Wherever a method is named below, the value is a machine-learned estimate of what it would give, not a calculation or measurement. Some random noise has been added.

As for La on Ga's site next to interstitial N in InGaZnO4 (P2/m, an ordered alloy), the association energy (neutral pair from neutral constituents, positive means attraction) with surrogate DFT-HSE06 comes out at 0.43 eV.
Method: surrogate r2SCAN+rVV10; property: relaxed work of adhesion; structure: the Al (111)/HfSi2 (101) junction incorporating 13.4 H atoms per square nanometre (remark: this method has passed no lab check, and failed one on pairs that react); value: 1.2 J/m².
The surrogate DFT-r2SCAN relaxed film-substrate work of separation for the TiN (001)/VB (111) interface with 9.5 atoms of Cl per square nanometre (remark: not checked against measurements) is 0.4 J/m².
The surrogate r2SCAN+rVV10 number for the relaxed work of adhesion of the interface between TiN (001) and WC-terminated W2C (110) containing 5.0 atoms/nm² of P (remark: this method has passed no lab check, and failed one on pairs that react) is 1.17 J/m².
If you need the energy of segregation (dopant at the optimal interface site minus dopant in the semiconductor) for the Te-on-Ge substitution in the interfacial region of LaPt5/Ge (111) (remark: an idealized interface), surrogate DFT-r2SCAN gives about -1.9 eV.
Surrogate DFT-r2SCAN segregation energy per dopant atom for substitutional As on the Si site placed at the CoSi-on-Si (111) interface (remark: an idealized interface): about -0.3 eV.
When a Br-for-S substitution neighboring an interstitial Ta atom in 2H-moly disulfide (P6<sub>3</sub>/mmc) is treated with surrogate DFT-HSE06, the binding energy (positive if they attract) (between neutral defects) is 0.0 eV.
Q: What is the surrogate DFT-r2SCAN segregation energy for one Cr atom in an interstitial position at the Pd/Si (110) interface (remark: an idealized interface)? A: -1.9 eV.
Turning to one W atom in an interstitial position sitting between the Ru (hcp) film and the Si (110) surface (remark: an idealized interface), the surrogate DFT-r2SCAN segregation energy (final minus initial energy as the dopant leaves the semiconductor interior for the best interface site) amounts to about -3.5 eV.
For the binding energy for neutral pair from neutral constituents (energy cost of separating the pair) for a C_Se-P_Se pair in zinc selenide ZnSe, the surrogate DFT-HSE06 value is 0.24 eV.
Estimated pair binding energy (positive = bound) for neutral defects for a complex of Cd at a substitutional site and Fe at a substitutional site in diamond cubic elemental silicon (surrogate DFT-HSE06): about 0.4 eV.
For a hydrogen–titanium defect pair (Hᵢ–Ti(Ce)) in ceria (CeO₂), we find the surrogate DFT-HSE06 binding energy (isolated defects minus complex) for neutral pair from neutral constituents to be 2.17 eV.
This section concerns the Au (001)/IrSi (011) interface with Ti at a coverage of 2/3 ML (remark: this method has passed no lab check, and failed one on pairs that react), whose separation energy per unit area (after relaxation, impurity kept on the side that minimizes the energy) in surrogate r2SCAN+rVV10 is about 4.0 J/m².
Result for Y2Si2O7 (110) coated with Pt (001), with Ti impurities at 8.8e14 cm⁻² at the boundary (remark: this method failed a lab check: a work of adhesion's change between two substrates), surrogate r2SCAN+rVV10 level, relaxed film-substrate work of separation: 1.7 J/m².
Here the pairing energy for neutral defects (positive if bound) for the cobalt interstitial next to carbon on the tellurium site in CdTe is given by surrogate DFT-HSE06 as 2.62 eV.
